Formula & Space group & Theory & R2SCAN gap with the coupling [eV] \\
\hline
CsKCd$_2$Sb$_2$ & P$\bar{3}$m1 & ML-r²SCAN + SOC & 0.37 \\